ML estimates for possibly hypothetical materials (not first-principles results)

ML-hybrid DFT (HSE06) run on Sr2CaZnSe4 (space group I-42d, no. 122) finished: optical dielectric constant = 5.4
ML-hybrid DFT (HSE06) run on K12Y2Re3O15 (space group P-4m2, no. 115), O vacancy defect (VO) (remark: further charges may be stable) finished: donor level (0/+) above E_v = 0.9 eV
ML-DFT (r2SCAN) run on Si(001) with a NbAu2 overlayer finished: interfacial energy per unit area (γ_int) = 0.9 J/m^2
ML-r2SCAN+D3 run on amorphous Sb22Ge27Si8Se43 (remark: a learned potential made the glass) finished: estimated gap without tail states = 1.3 eV
ML-r2SCAN+rVV10 run on a-Te-Ge-Sb (21 at.% Ge and 19 at.% Sb, balance Te) (remark: a learned potential made the glass) finished: Young modulus = 23 GPa
ML-DFT (r2SCAN) run on ZrO2/crystalline NbScN2 interface (remark: a learned potential made the glass) finished: work of separation with slabs frozen at the interface geometry = 2.2 J/m^2
ML-r2SCAN+rVV10 run on KGe4U16Te16 (space group P4/m, no. 83) finished: K_0 = 48 GPa
ML-hybrid DFT (HSE06) run on KPu3Rh4O12 (space group P-1, no. 2) finished: optical dielectric constant = 7.1